## CuAu-ordered copper aluminum sulfide, arsenic dopant on a sulfur site, in the growth environment that most promotes this defect
ML-r2SCAN with HSE06 band edges results
remark: further charges may be stable
formation energy with Fermi level in mid gap: 0.69 eV

## face-centered cubic Pt(111) on top of cubic AlP(100)
ML-r2SCAN+rVV10 results
remark: this method failed a lab check
work of separation: 3.54 J/m²

## amorphous (SiO$_2$)$_{0.57}$(SrO)$_{0.28}$(TiO$_2$)$_{0.114}$(Al$_2$O$_3$)$_{0.036}$
an ML model of a learned potential results
density: 3.07 g/cm³

## Zn5Ir4Pt5Rh6 [I-4m2], (001) surface
ML-r²SCAN results
work function: 4.77 eV

## Fe$_3$V$_2$O$_8$ [Cmce, orthorhombic], 300 K
ML-r2SCAN+U results
isotopically pure lattice thermal conductivity: 6.2 W/(m K)

## interface between Co(0001) and IrO$_2$(101) (rutile type)
ML-r2SCAN+rVV10 results
remark: this method failed a lab check
work of separation: 3.14 J/m²

## PbPdAs$_2$O$_7$ [C2/c, monoclinic]
ML-r²SCAN results
remark: without LO-TO splitting
highest zone-center phonon frequency: 885 cm⁻¹

## Na$_2$ZnSiSe$_3$S [Pc, monoclinic]
ML-r2SCAN+rVV10 results
formation energy: -0.99 eV per atom

## amorphous (SiO$_2$)$_{0.73}$(MgO)$_{0.27}$
an ML model of a learned potential results
density: 2.36 g/cm³

## amorphous (WO$_3$)$_{0.701}$(Al$_2$O$_3$)$_{0.299}$
ML-r²SCAN results
remark: a learned potential made the glass
static dielectric constant: 7.9

## amorphous (HfO$_2$)$_{0.75}$(Ga$_2$O$_3$)$_{0.068}$(Al$_2$O$_3$)$_{0.068}$(ZnO)$_{0.114}$
ML-r²SCAN results
remark: a learned potential made the glass
static dielectric constant: 16.7

## Mg$_3$Be$_2$HgS$_6$ [Cmcm, orthorhombic], neutral vacant sulfur site, S-rich
ML-r2SCAN+rVV10 results
formation energy: 2.05 eV

## LaGaO$_3$/Ba$_{0.5}$Pb$_{0.5}$Hf$_{0.25}$Ti$_{0.75}$O$_3$ interface, coherently strained to (001)-oriented NdScO$_3$
an ML model of a dielectric-dependent hybrid + spin-orbit coupling results
remark: this method failed a lab check
hole barrier from the first layer into the second: -0.64 eV

## In$_{0.6875}$Ga$_{0.3125}$P/In$_{0.25}$Ga$_{0.75}$As$_{0.5}$P$_{0.5}$ interface, coherently strained to (001)-oriented GaAs
ML-HSE06 + spin-orbit coupling results
remark: this method failed a lab check
electron barrier from the first layer into the second: 0.07 eV

## Ca$_4$In$_3$Ga [Pmc2$_1$, orthorhombic]
ML-r²SCAN results
shear modulus: 23.0 GPa

## AuH7C5O2 [P21/c]
ML-r2SCAN+rVV10 results
shear modulus: 6.1 GPa

## MgCd4Se5 [R3m], Fe on Mg's site
ML-r2SCAN+rVV10 with HSE06 band edges results
remark: further charges may be stable
transition level above valence band (+1/0): 0.77 eV

## interface between Cu(111) and Pt$_2$Si(101) (ThH2 type)
ML-r2SCAN+rVV10 results
remark: this method failed a lab check
work of separation: 2.87 J/m²

## C$_{12}$H$_{13}$NO$_5$ [P-1, triclinic]
ML-HSE06 results
electronic permittivity: 2.82

## KHF2 [I4/mcm], O on F's site, in the growth that favours it most
ML-r2SCAN with HSE06 band edges results
remark: further charges may be stable
formation energy with Fermi level in mid gap: 1.86 eV

## BaLaRh$_2$In$_4$ [Amm2, orthorhombic]
ML-r²SCAN results
shear modulus: 25.7 GPa

## LiAg$_7$I$_8$ [R3m, rhombohedral]
ML-r²SCAN results
electronic permittivity: 4.38

## AlGaN$_2$(0001)/Ti$_3$Cu$_4$ interface
ML-r²SCAN results
interface energy: -0.37 J/m²

## Rb$_2$K$_4$Zn$_2$O$_5$ [P4$_2$/mnm, tetragonal]
ML-r2SCAN+rVV10 results
shear modulus: 15.7 GPa

## Ho$_2$Re$_2$B$_{13}$ [R-3m, rhombohedral]
ML-r²SCAN results
formation energy: -0.49 eV per atom

## Hf$_2$TlC MAX phase (21-30) surface
ML-r²SCAN results
adsorption energy of F by r2SCAN: -2.89 eV

## KBaBP2O8 [Cc], neutral Ba vacancy, Ba-rich
ML-r2SCAN+U results
formation energy: 12.36 eV

## Ga$_8$SbAs$_7$ [F-43m, cubic]
ML-HSE06 results
formation energy: -0.41 eV per atom

## Al$_2$InGaNi$_2$Te$_6$ (001) surface [P2$_1$, monoclinic]
an ML model of the study of adsorption in HSE06+D4 (starting from r2SCAN+rVV10's structures) results
adsorption energy of O by HSE06+D4: 1.19 eV

## LaRu$_2$B$_2$ (001) surface [Fddd, orthorhombic]
ML-r²SCAN results
work function: 3.12 eV

## crystalline W3ZrN4 on amorphous ZrO2 with 4.5 O/nm² between them
ML-r²SCAN results
remark: a learned potential made the glass
unrelaxed work of separation: 4.67 J/m²

## SrCaMgSbP [Cmc2$_1$, orthorhombic]
ML-r2SCAN+rVV10 results
mean electron effective mass: 0.36 electron masses